Predictions of a model fitted to DFT for real and hypothetical materials.

1. monolayer InSe on RhTe2: ML-r²SCAN+rVV10 unrelaxed work of separation W_sep 0.29 J/m2
2. amorphous Si0.8Nb0.2O2.1 in contact with GaN: ML-r²SCAN with hybrid band edges (remark: a learned potential made the glass; this method failed a lab check) conduction band discontinuity ΔEc (positive if higher in Si0.8Nb0.2O2.1) 2.30 eV
3. LaHCl2 [R3m, no. 160]: ML-r²SCAN+rVV10 predicted Eg 4.61 eV
4. LaBN2 [P-1, no. 2]: ML-r2SCAN effective mass of electrons 1.58 mₑ
5. C6H8N2O3 [P-1]: ML-r2SCAN high-frequency dielectric constant ε∞ (r2SCAN) 2.78
6. Lu3GePd3 [Pmma], (101) surface: ML-r2SCAN work function φ 3.41 eV
7. CsGe [C2/c, no. 15]: ML-r²SCAN+rVV10 elastic shear modulus 6.6 GPa
8. C24H28N4O14 [P1, no. 1]: ML-DD-RSH-CAM with spin-orbit coupling predicted Eg 6.02 eV
9. BeCdSe2 [Pmn21, no. 31]: ML-r²SCAN+rVV10 effective mass of electrons 0.196 mₑ
10. Na13Cd3 [Amm2]: ML-r²SCAN+rVV10 bulk elastic modulus 11.3 GPa
11. Ir(001)/Ni2B(101) interface: ML-r²SCAN+rVV10 (remark: this method failed a lab check) work of separation W_sep 5.09 J/m2
12. MoSc3K6Br2F20 [C2/m, no. 12]: ML-r²SCAN+U effective mass of electrons 18.6 mₑ
13. bismuth-II, dilute-limit Ge incorporation: ML-r²SCAN+rVV10 enthalpy of solution from the pure element 0.54 eV
14. Co2Sm3Ge3(131) surface [Cmcm, no. 63]: ML-RPBE adsorption energy of atomic hydrogen at the GGA-RPBE level -0.77 eV
15. CuPt3B [C2/m, no. 12]: ML-r2SCAN bare plasma frequency ωpl 5.27 eV
16. VHf2Te2 [I4/mmm, no. 139]: ML-r²SCAN+rVV10 elastic shear modulus 34.3 GPa